Surrogate-model predictions

## Fm-3m Ir(110) on Fm-3m CaTe(100)
ML-predicted r2SCAN+rVV10 results
remark: this method failed a lab check: work of separation
work of separation: 1.91 J m⁻²

## Hf (10-10) [P63/mmc]/ErMg (100) [Pm-3m]
ML-predicted r2SCAN+rVV10 results
work of separation: 2.62 J m⁻²

## Pm-3m LaMg(110) on R-3c AlF3(11-20)
ML-predicted r2SCAN+rVV10 results
remark: this method failed a lab check: work of separation
work of separation: 0.92 J m⁻²

## GdSb (100) [Fm-3m]/HfSi2 (010) [Cmcm]
ML-predicted r2SCAN+rVV10 results
work of separation: 2.17 J m⁻²

## CaO (100) [Fm-3m]/Ca2PI (10-14) [R-3m]
ML-predicted r2SCAN+rVV10 results
work of separation: 0.5 J m⁻²

## CuAu (101) [P4/mmm]/V2O5 (001) [P21/m]
ML-predicted r2SCAN+rVV10 results
remark: this method failed a lab check: work of separation
work of separation: 0.72 J m⁻²

## Rb2Se3 (110) [Cmc21]/YF3 (101) [Pnma]
ML-predicted r2SCAN+rVV10 results
work of separation: 0.49 J m⁻²

## Yb (110) [Fm-3m]/LaZn5 (0001) [P6/mmm]
ML-predicted r2SCAN+rVV10 results
work of separation: 2 J m⁻²